Approximate values: calculated results with some random noise added.

Approximate PBE0 | the magnesium–nitrogen complex (Mg_{Hf}–N_{O}) in ordered Hf0.5Zr0.5O2 (No. 7, ordered alloy) (remark: the host may rearrange around N_O(+5); N_O(+5) may not be converged) | E_bind (positive means attraction) for (Mg_{Hf}-N_{O})^+3 formed from Mg_{Hf}^-2 + N_{O}^+5 | 3.8 eV
At the approximate HSE06 level, the E_bind (positive means attraction) for Fermi energy at the conduction band edge for the germanium–magnesium complex (Ge_{Al}–Mg_{Al}) in AlN is -0.17 eV.
[approximate HSE06] The E_bind (positive means attraction) for Fermi level at the host's own trapped hole's level for the magnesium–magnesium complex (Mg_{In}–Mg_{In}) in bixbyite In2O3 (remark: the host may rearrange around Mg_In–Mg_In(+1); the host may rearrange around Mg_In(+1)) is 0.84 eV.
Using approximate HSE06, we find that the E_bind (positive means attraction) for (Vac_{O}-Vac_{O})^+2 formed from Vac_{O}^+1 + Vac_{O}^+1 for the vacancy–vacancy complex (Vac_{O}–Vac_{O}) in alpha-Al2O3 is about 0.61 eV.
As for the boron–oxygen complex (B_{Si}–O_{N}) in sinoite (Si2N2O), the E_bind (positive means attraction) for (B_{Si}-O_{N})^0 formed from B_{Si}^-1 + O_{N}^+1 with approximate r2SCAN comes out at 1.90 eV.
Evaluating the E_bind (positive means attraction) for (Be_{Ga}-Cd_{Ga})^-2 formed from Be_{Ga}^-1 + Cd_{Ga}^-1 for the beryllium–cadmium complex (Be_{Ga}–Cd_{Ga}) in GaN with approximate HSE06 gives -0.14 eV.
Method: approximate HSE06; property: E_bind (positive means attraction) for Fermi level at the host's own trapped hole's level; structure: Zr on In's site next to Zr on In's site in bixbyite In2O3 (Ia-3); value: -0.28 eV.
In the approximate HSE06 description of the aluminum–vacancy complex (Al_{Zn}–Vac_{Zn}) in ZnSe, the E_bind (positive means attraction) for Fermi energy at the conduction band edge is about 1.02 eV.
This section concerns P on Si's site next to a vacancy of O in α-quartz SiO2 (P3221) (remark: P_Si–v_O(+3) may not be converged), whose E_bind (positive means attraction) for (P_{Si}-Vac_{O})^+3 formed from P_{Si}^+1 + Vac_{O}^+2 in approximate HSE06 is about -2.5 eV.
For a system consisting of the germanium–oxygen complex (Ge_{C}–O_{C}) in C (No. 227), the approximate HSE06 E_bind (positive means attraction) for Fermi energy at the valence band edge is about 2.3 eV.
System: C on O's site next to interstitial Cu in alpha-Al2O3 (R-3c) (remark: the host may rearrange around C_O–Cu_i(-3); the host may rearrange around Cu_i(-1); a level of C_O–Cu_i may be missing); functional: approximate HSE06; E_bind (positive means attraction) for (C_{O}-Cu_{i})^-3 formed from C_{O}^-2 + Cu_{i}^-1: 1.03 eV.
Our approximate PBE0 estimate of the E_bind (positive means attraction) for (Vac_{Si}-H_{i})^+1 formed from Vac_{Si}^0 + H_{i}^+1 for a vacancy of Si next to interstitial H in β-Si3N4 (P63/m) (remark: the host may rearrange around v_Si–H_i(+1); v_Si can rearrange into a lower defect) is 1.10 eV.
The E_bind (positive means attraction) for (Mg_{Ga}-Zn_{Ga})^0 formed from Mg_{Ga}^0 + Zn_{Ga}^0 obtained with approximate HSE06 for the magnesium–zinc complex (Mg_{Ga}–Zn_{Ga}) in GaN is about 0.52 eV.
With exchange and correlation described by approximate PBE0, the E_bind (positive means attraction) for (F_{O}-Ti_{Mg})^+3 formed from F_{O}^+1 + Ti_{Mg}^+2 for the fluorine–titanium complex (F_{O}–Ti_{Mg}) in MgO is -0.92 eV.
Question: For the calcium–indium complex (Ca_{Ga}–In_{Ga}) in monoclinic Ga2O3, what is the E_bind (positive means attraction) for (Ca_{Ga}-In_{Ga})^0 formed from Ca_{Ga}^0 + In_{Ga}^0 in approximate PBE0? Answer: about -0.3 eV.
